Neural-network predictions for real and hypothetical materials (not simulated directly)

According to ML-r2SCAN+rVV10, Al4Sb3As in P-43m has an average linear thermal expansion coefficient at room temperature of 4.5 ×10⁻⁶ K⁻¹. At the ML-r2SCAN, quasi-harmonic to first order level, MgCuTe4Pd12 in Pmmm shows a mean linear thermal expansion coefficient at room temperature from r2SCAN of 15.0 ×10⁻⁶ K⁻¹. At the ML-r²SCAN level, BeGeN2 in I-42d shows an average linear thermal expansion coefficient at room temperature of 3.9 ×10⁻⁶ K⁻¹. At the ML-r²SCAN level, CdTiN2 in Pna21 shows an average linear thermal expansion coefficient at room temperature of 3.8 ×10⁻⁶ K⁻¹. At the ML-r2SCAN, quasi-harmonic to first order level, hexagonal Au7Mg12Sr2 in #174 shows a mean linear thermal expansion coefficient at room temperature from r2SCAN of 16.3 ×10⁻⁶ K⁻¹. At the ML-r2SCAN, quasi-harmonic to first order level, tetragonal GaS4ScZn in #82 shows a mean linear thermal expansion coefficient at room temperature from r2SCAN of 5.4 ×10⁻⁶ K⁻¹. At the ML-r2SCAN, quasi-harmonic to first order level, Y2Pt2Hg in Cmmm shows a mean linear thermal expansion coefficient at room temperature from r2SCAN of 12.2 ×10⁻⁶ K⁻¹. According to ML-r2SCAN, quasi-harmonic to first order, TiWRh6 in P4/mmm has a mean linear thermal expansion coefficient at room temperature from r2SCAN of 7.7 ×10⁻⁶ K⁻¹. According to ML-r2SCAN+rVV10, quasi-harmonic to first order, rhombohedral GeTe in #160 has a mean linear thermal expansion coefficient at room temperature from r2SCAN of 13.8 ×10⁻⁶ K⁻¹. According to ML-r2SCAN, quasi-harmonic to first order, tetragonal BeCd3Se4 in #121 has a mean linear thermal expansion coefficient at room temperature from r2SCAN of 6.3 ×10⁻⁶ K⁻¹. According to ML-r2SCAN, quasi-harmonic to first order, ZnTmGaO4 in P2/m has a mean linear thermal expansion coefficient at room temperature from r2SCAN of 6.4 ×10⁻⁶ K⁻¹. According to ML-r²SCAN, MnGaTeO6 in C2/c has an average linear thermal expansion coefficient at room temperature of 7.5 ×10⁻⁶ K⁻¹. At the ML-r²SCAN level, CeNiGe3 in P4/m shows an average linear thermal expansion coefficient at room temperature of 12.6 ×10⁻⁶ K⁻¹. At the ML-r2SCAN, quasi-harmonic to first order level, trigonal DyMg2Rh3 in #164 shows a mean linear thermal expansion coefficient at room temperature from r2SCAN of 11.2 ×10⁻⁶ K⁻¹. At the ML-r2SCAN, quasi-harmonic to first order level, MoRh in I41/amd shows a mean linear thermal expansion coefficient at room temperature from r2SCAN of 7.3 ×10⁻⁶ K⁻¹. According to ML-r2SCAN, quasi-harmonic to first order, orthorhombic Li3Mo2N19 in #62 has a mean linear thermal expansion coefficient at room temperature from r2SCAN of 31.5 ×10⁻⁶ K⁻¹. At the ML-r2SCAN, quasi-harmonic to first order level, MgBeO2 in Pna21 shows a mean linear thermal expansion coefficient at room temperature from r2SCAN of 5.7 ×10⁻⁶ K⁻¹. At the ML-r²SCAN level, tetragonal Cu3Pd2RhVZn2 in #123 shows an average linear thermal expansion coefficient at room temperature of 13.3 ×10⁻⁶ K⁻¹. At the ML-r2SCAN, quasi-harmonic to first order level, Nb2V3Pt3 in Cm shows a mean linear thermal expansion coefficient at room temperature from r2SCAN of 7.9 ×10⁻⁶ K⁻¹. According to ML-r2SCAN, quasi-harmonic to first order, monoclinic Ca4Fe5Ga3Ge10La2 in #12 has a mean linear thermal expansion coefficient at room temperature from r2SCAN of 14.2 ×10⁻⁶ K⁻¹. According to ML-r²SCAN, monoclinic Ca3O6Ru in #14 has an average linear thermal expansion coefficient at room temperature of 9.5 ×10⁻⁶ K⁻¹. According to ML-r²SCAN, triclinic La2O4Sr in #2 has an average linear thermal expansion coefficient at room temperature of 10.0 ×10⁻⁶ K⁻¹. At the ML-r2SCAN, quasi-harmonic to first order level, ZrFeGa5 in P4/mmm shows a mean linear thermal expansion coefficient at room temperature from r2SCAN of 13.3 ×10⁻⁶ K⁻¹. At the ML-r²SCAN level, orthorhombic BaO4RhY in #19 shows an average linear thermal expansion coefficient at room temperature of 9.4 ×10⁻⁶ K⁻¹.